Surrogate-model predictions

## CuS₂(100)/ScSb(100) interface
ML-estimated r2SCAN+rVV10 results
work of separation per unit area: 1.1 J/m²

## TiS₃(101̄)/CuCl(110) interface
ML-estimated r2SCAN+rVV10 results
work of separation per unit area: 0.3 J/m²